Machine-learning estimates, not calculations

compound & method & remark & work of separation [J/m^2] \\
\hline
Ir(111) on VSi2(11−21) (C40 structure) & ML-r2SCAN+rVV10 & this method has passed no lab check, and failed one on pairs that react & 4.86 \\
film of L10 MnPt(001) on cubic LaPd$_3$(110) & ML-r2SCAN+rVV10 & - & 3.47 \\
P63/mmc Nd(0001) on Im-3m Li(111) & ML-r2SCAN+rVV10 & - & 1.28 \\
Pb(001) on Nb$_2$O$_5$(110) & ML-r2SCAN+rVV10 & this method failed a lab check: a work of adhesion's change between two substrates & 0.54 \\